Surrogate-model predictions

- LaZn(100) [Pm-3m] on a ZrO2(100) [Pca2_1] substrate: surrogate r2SCAN+rVV10 (remark: this method failed a lab check: work of separation) separation work 2.42 J m-2
- Zn(0001) [P6_3/mmc] on a W2B(001) [I4/mcm] substrate: surrogate r2SCAN+rVV10 separation work 3.49 J m-2
- Pb(100) [Fm-3m] on a MoC(11-20) [P-6m2] substrate: surrogate r2SCAN+rVV10 separation work 1.9 J m-2
- TaP(001) [I4_1md] on a Ta3Al2C(100) [P4_132] substrate: surrogate r2SCAN+rVV10 separation work 4.66 J m-2
- SrPd5(0001) [P6/mmm] on a Be(10-11) [P6_3/mmc] substrate: surrogate r2SCAN+rVV10 separation work 4.23 J m-2
- Ba(110)/LaInO3(100) interface: surrogate r2SCAN+rVV10 (remark: this method failed a lab check: a work of adhesion's change between two substrates) ideal work of separation (W_sep) 1.84 J m-2
- HgCdO2(100) [C2/m] on a HfO2(10-1) [P2_1/c] substrate: surrogate r2SCAN+rVV10 separation work 1.46 J m-2
- Fm-3m Ag(100) on P63/mmc K3Sb(10-11): surrogate r2SCAN+rVV10 (remark: this method failed a lab check: work of separation) separation work 0.8 J m-2
- P4/mmm TiAl(001) on Fm-3m BaO(100): surrogate r2SCAN+rVV10 (remark: this method failed a lab check: work of separation) separation work 1.79 J m-2
- Li(110) [Im-3m] on a ZrNi3(10-11) [P6_3/mmc] substrate: surrogate r2SCAN+rVV10 separation work 2.65 J m-2
- Ba2ZnN2(110) [I4/mmm] on a Ga2Te5(100) [I4/m] substrate: surrogate r2SCAN+rVV10 separation work 0.5 J m-2
- P4/mmm CoPt(001) on I4mm Pb2ZrTiO6(110) [perovskite (100)]: surrogate r2SCAN+rVV10 (remark: this method failed a lab check: work of separation) separation work 1.84 J m-2